Estimates for ideal, clean interfaces

Within ML-r2SCAN+rVV10, the Na (110)/Ti-terminated 211 MAX-structured Ti2AlN (0001) interface (remark: this method has passed no lab check, and failed one on pairs that react) is found to have a work of separation of 1.6 J/m².
Within ML-r2SCAN+rVV10, the Re (0001)/ZrO2 (001) (tetragonal zirconia type) interface (remark: this method failed a lab check: a work of adhesion's change between two substrates) is found to have a work of separation of 1.5 J/m².
Within ML-r2SCAN+rVV10, K3AuO (110) [Pm-3m] covered by Ag2O3 (010) [Fdd2] is found to have a work of separation of 1.5 J/m².
Within ML-r2SCAN+rVV10, Rb2Se (110) [Fm-3m] covered by W2B (001) [I4/mcm] (remark: this method failed a lab check: work of separation) is found to have a work of separation of 1.2 J/m².
Within ML-r2SCAN+rVV10, GaP (110) [F-43m] covered by PtTe2 (0001) [P-3m1] (remark: this method failed a lab check: work of separation) is found to have a work of separation of 0.3 J/m².
P-3m1 Sb2Te(0001) on P63/mcm Y5Ge3(0001) was studied in ML-r2SCAN+rVV10, where its work of separation equals 2.3 J/m².
CoPt (001) [P4/mmm] covered by MnPt (101) [P4/mmm] was studied in ML-r2SCAN+rVV10, where its work of separation equals 4.1 J/m².
Within ML-r2SCAN+rVV10, Rb2Te (110) [Fm-3m] covered by NiSi (001) [Pnma] (remark: this method failed a lab check: work of separation) is found to have a work of separation of 0.8 J/m².
Within ML-r2SCAN+rVV10, the Mo (110)/monazite-structured LaPO4 (001) interface (remark: this method failed a lab check: a work of adhesion's change between two substrates) is found to have a work of separation of 1.1 J/m².
I4/mcm Ta5Ge3(110) on Cmc21 WP2(021) was studied in ML-r2SCAN+rVV10, where its work of separation equals 3.8 J/m².
Within ML-r2SCAN+rVV10, ScVO4 (110) [I41/amd] covered by V3Ge (100) [Pm-3n] (remark: this method failed a lab check: work of separation) is found to have a work of separation of 2.4 J/m².
VNi3 (112) [I4/mmm] covered by Ti (10-11) [P63/mmc] was studied in ML-r2SCAN+rVV10, where its work of separation equals 5 J/m².
the AgMg (110)/B-terminated aluminium diboride-structured YB2 (0001) interface was studied in ML-r2SCAN+rVV10 (remark: this method has passed no lab check, and failed one on pairs that react), where its work of separation equals 3.4 J/m².
Within ML-r2SCAN+rVV10, P6/mmm LaCu2(0001) on Fd-3m TiW(111) [bcc (111)] is found to have a work of separation of 3.9 J/m².
Within ML-r2SCAN+rVV10, Cmcm Y3Ge4(001) on P63/mmc Ta3AlC2(0001) is found to have a work of separation of 3.6 J/m².
Within ML-r2SCAN+rVV10, I4/mcm Nb5Si3(110) on Fm-3m Pb(100) is found to have a work of separation of 2.4 J/m².
BaBiO3 (10-1) [C2/m] covered by ZnFe2O4 (110) [Fd-3m] was studied in ML-r2SCAN+rVV10, where its work of separation equals 1.6 J/m².
Within ML-r2SCAN+rVV10, the Cu (001)/HfO2 (111) (baddeleyite type) interface (remark: this method failed a lab check: a work of adhesion's change between two substrates) is found to have a work of separation of 1.1 J/m².
HoHg (110) [Pm-3m] covered by HfW2 (100) [Fd-3m] was studied in ML-r2SCAN+rVV10, where its work of separation equals 3.4 J/m².
Within ML-r2SCAN+rVV10, Rb2PtC2 (11-20) [P-3m1] covered by TbHg (111) [Pm-3m] (remark: this method failed a lab check: work of separation) is found to have a work of separation of 1.4 J/m².
Within ML-r2SCAN+rVV10, the CuAu (101)/TaN (10−10) (tungsten carbide type) interface (remark: this method has passed no lab check, and failed one on pairs that react) is found to have a work of separation of 1.4 J/m².
In (110) [I4/mmm] covered by YB4 (001) [P4/mbm] was studied in ML-r2SCAN+rVV10, where its work of separation equals 2 J/m².
ZrSiS (001) [P4/nmm] covered by In (001) [I4/mmm] was studied in ML-r2SCAN+rVV10, where its work of separation equals 0.5 J/m².
Within ML-r2SCAN+rVV10, Fe(110) on MoSi2(110) (molybdenum disilicide structure) (remark: this method has passed no lab check, and failed one on pairs that react) is found to have a work of separation of 4.4 J/m².
NbAu2 (11-20) [P6/mmm] covered by Zr5Ge3 (10-10) [P63/mcm] was studied in ML-r2SCAN+rVV10, where its work of separation equals 4.2 J/m².
Within ML-r2SCAN+rVV10, Mo2N (100) [I41/amd] covered by MgAu (100) [Pm-3m] is found to have a work of separation of 2.3 J/m².
Within ML-r2SCAN+rVV10, Ti5Se4 (100) [I4/m] covered by NbTe4 (110) [P4/mcc] is found to have a work of separation of 1.1 J/m².
Within ML-r2SCAN+rVV10, Ag2BaGeS4 (110) [I-42m] covered by Y2SiO5 (11-1) [C2/c] is found to have a work of separation of 0.9 J/m².
Within ML-r2SCAN+rVV10, RbHoO2 (0001) [R-3m] covered by AlN (0001)A [P63mc] is found to have a work of separation of 0.5 J/m².
Within ML-r2SCAN+rVV10, ZrO2 (110) [Fm-3m] covered by C (100) [Fd-3m] is found to have a work of separation of 1.7 J/m².
Pmmn Cu3Al(100) on P63/mmc Pt2Si3(0001) was studied in ML-r2SCAN+rVV10, where its work of separation equals 2.7 J/m².
Within ML-r2SCAN+rVV10, Nb3Te (111) [Pm-3n] covered by RuB2 (001) [Pmmn] is found to have a work of separation of 4.4 J/m².